# Properties predicted by machine learning for known or invented materials (not simulated directly)

Ca3SrSe4 in Cmmm was studied in ML-r²SCAN+rVV10, where its hole effective mass mp* equals 0.76 m₀. Within ML-r2SCAN meta-GGA, K2Pd(BO3)2 in R-3m, rhombohedral is found to have a hole effective mass mp* of 2.46 m₀. Sr8Li2BiSbTe6 in Cmc21, orthorhombic was studied in ML-HSE06 with spin-orbit coupling where it matters, averaged at 300 K, over all directions, where its HSE06 mean hole effective mass mh* equals 0.64 m₀. Mn2VO3(TlO4) in Cm, monoclinic was studied in ML-r²SCAN+U, where its hole effective mass mp* equals 3.11 m₀. Within ML-r²SCAN+rVV10, C18H20GeN4O6S2 in P-1, triclinic is found to have a hole effective mass mp* of 10.0 m₀. Within ML-r²SCAN+U+rVV10, Tl2CoBr4 in P21/m, monoclinic is found to have a hole effective mass mp* of 2.41 m₀. Within ML-r2SCAN meta-GGA, B3C3N2 in P-6m2, hexagonal is found to have a hole effective mass mp* of 0.56 m₀. Within ML-r²SCAN+rVV10, Rb2Ni3Se4 in Fmmm, orthorhombic is found to have a hole effective mass mp* of 1.78 m₀. Within ML-r²SCAN+rVV10, P2TeO6F2 in P31m is found to have a hole effective mass mp* of 2.50 m₀. Rb4Na2Mn4FeO12 in R3, rhombohedral was studied in ML-r²SCAN+U, where its hole effective mass mp* equals 22.4 m₀. RbGe2SiN3 in Pmc21, orthorhombic was studied in ML-r²SCAN+rVV10, where its hole effective mass mp* equals 0.96 m₀. CaAgBiS3 in P21/m, monoclinic was studied in ML-r2SCAN meta-GGA, where its hole effective mass mp* equals 1.23 m₀. Within ML-r2SCAN meta-GGA, Na5Li(O2)(SO4)2 in I4mm, tetragonal is found to have a hole effective mass mp* of 14.4 m₀. Cr3TeBr7 in P222, orthorhombic was studied in ML-r²SCAN+U+rVV10, where its hole effective mass mp* equals 3.8 m₀. Cs5Zr2I4Cl3F4 in P-3, trigonal was studied in ML-r²SCAN+rVV10, where its hole effective mass mp* equals 11.2 m₀. SrZnSe2 in Pnma, orthorhombic was studied in ML-r²SCAN+rVV10, where its hole effective mass mp* equals 0.76 m₀. Within ML-r²SCAN+rVV10, CsTl2H9Se4S2 in Cmmm, orthorhombic is found to have a hole effective mass mp* of 0.81 m₀. Within ML-r2SCAN meta-GGA, Ta9PO25 in I-4, tetragonal is found to have a hole effective mass mp* of 5.7 m₀. K2Rb3Li5Mg10Sb10 in Pmmn was studied in ML-r²SCAN+rVV10, where its hole effective mass mp* equals 0.58 m₀. Within ML-r²SCAN+U, Ca2LaMoO6 in P21/c, monoclinic is found to have a hole effective mass mp* of 5.6 m₀. Within ML-r²SCAN+U, Ni4MnRe2As4TeO26 in P3, trigonal is found to have a hole effective mass mp* of 14.0 m₀. Na2OsF7 in P1 was studied in ML-r2SCAN meta-GGA, where its hole effective mass mp* equals 30.4 m₀. Sr3Ca2O5 in R-3m, rhombohedral was studied in ML-r2SCAN meta-GGA, where its hole effective mass mp* equals 1.75 m₀. CoV16Si7O56 in R-3, rhombohedral was studied in ML-r2SCAN meta-GGA, where its hole effective mass mp* equals 9.9 m₀.